At the ML-r2SCANh level, Cu2ScTaO6 (R3) (remark: without LO-TO splitting) shows a highest-frequency Γ mode without LO–TO splitting of 803 1/cm. According to ML-r2SCAN+rVV10, Sn0.63Ge0.29Nb0.08Ox glass (remark: a learned potential made the glass) has an energy of formation of -1.79 eV atom⁻¹. At the ML-r2SCAN+rVV10 level, Ba5Ho5Pb (#12) shows a bulk modulus B0 of 20.1 GPa. At the ML-r2SCAN with HSE06 band edges level, the F_{O} defect in ordered Mg0.9375Zn0.0625O (#123) (remark: further charges may be stable) shows a (+/0) charge transition level above the VBM of 5.57 eV. According to ML-r2SCAN meta-GGA, Ti16PdSr15O48 (#107) has a modulus of rigidity (G) of 99 GPa. According to ML-DD-RSH-CAM, the Nb_{Zr} defect in ZrBa2S4 (#11) (remark: further charges may be stable) has a (+/0) charge transition level above the VBM of 2.63 eV. At the ML-r2SCAN+rVV10 level, Ca5GeP2(001) (#119) (from the bulk band edges) shows an ionization potential of 3.41 eV. At the ML-r2SCAN meta-GGA level, Cu4AlSi (C2/m) shows a predicted bandgap of 0.00 eV. According to ML-r2SCAN with HSE06 band edges, the Ni_{Hf} defect in hafnium(IV) oxide (#29) (under the most favorable growth conditions for the defect) (remark: further charges may be stable) has a defect formation energy at mid-gap of 0.45 eV. At the ML-r2SCAN meta-GGA level, TiSc3As3O (#65) shows a predicted bandgap of 0.00 eV. According to ML-r2SCAN meta-GGA, Ca8Ge4B8S21O7(113) (#2) has a γ_surf of 0.47 J/m^2. At the ML-HSE06 hybrid DFT level, GaGeSe4 (I-42m) shows a predicted bandgap of 0.00 eV. At the ML-r2SCAN+rVV10 level, amorphous Si64Zr19Mg17 oxide (remark: a learned potential made the glass) shows a material density of 2.99 g/cm^3. At the ML-r2SCAN meta-GGA level, CaMn4N3 (#139) shows a formation energy per atom of -0.64 eV atom⁻¹. According to ML-r2SCAN meta-GGA, amorphous As54Y46 oxide (remark: a learned potential made the glass) has a ΔEf of -2.75 eV atom⁻¹. At the ML-r2SCAN+rVV10 with HSE06 band edges level, Sn (100) bonded to La-ended X1 oxyorthosilicate-type La2SiO5 (010) shows a φBn of 2.42 eV. According to ML-r2SCAN+rVV10 with HSE06 band edges, TiO2 (112) [I4_1/amd] contacted by fcc Cu (110) (remark: this method failed a lab check) has a φBn of 0.19 eV. According to ML-r2SCAN meta-GGA, amorphous Ge34Zn33Si26As7 oxide (remark: a learned potential made the glass) has a static dielectric constant of 7.6. According to ML-HSE06 on a learned potential's paths, V_{Al} migration in Al10Ba2O17 (#167) (ion charge: 3, path: the easiest) has a migration barrier of 1.99 eV. According to ML-r2SCAN+rVV10 with HSE06 band edges, hexagonal ZnO (0001)B on m-LaVO4 (010) has a valence band lineup (film measured from the substrate) of 1.27 eV. According to ML-r2SCAN meta-GGA, thorium monosilicide(111) (#63) has an electron work function of 3.35 eV. At the ML-r2SCAN+D4 level, AlSiSe3(0001) (#148) shows an ionization potential of 6.20 eV. At the ML-r2SCAN+rVV10 level, Al5CuTe8 (#5) shows an effective mass of electrons of 0.38 m_e. According to ML-r2SCAN meta-GGA, the (021) surface of LiBe4P3 (Cmcm) has a γ_surf of 0.53 J/m^2. According to ML-r2SCAN with HSE06 band edges, LaZn in contact with GaN (000-1) (remark: this method failed a lab check) has a φBn of 1.01 eV. At the ML-r2SCAN meta-GGA level, Ag2Ni30Al5Zr3 (#36) shows a modulus of rigidity (G) of 84 GPa. According to ML-r2SCAN with HSE06 band edges, the H_{O} defect in WLu2O6 (#19) (under the most favorable growth conditions for the defect) (remark: further charges may be stable) has a defect formation energy at mid-gap of -0.03 eV. At the ML-r2SCAN+rVV10 level, the (10-10) surface of Cs2Cu3Cl (P-3m1) shows an electron work function of 1.95 eV. At the ML-HSE06 hybrid DFT level, the C_{S} defect in WNa5SbS8 (#82) (remark: further charges may be stable) shows a (0/−) charge transition level above the VBM of 2.09 eV. According to ML-r2SCAN meta-GGA, amorphous SiO2 covered by Al3Cd (remark: a learned potential made the glass; this method failed a lab check) has an effective work function of 3.82 eV. At the ML-r2SCAN+rVV10 level, CaGe3Te4 (#85) shows a hole eff. mass of 0.320 m_e. According to ML-r2SCAN meta-GGA, Ni2CuBaGe4O12 (#2) has a formation energy per atom of -1.77 eV atom⁻¹.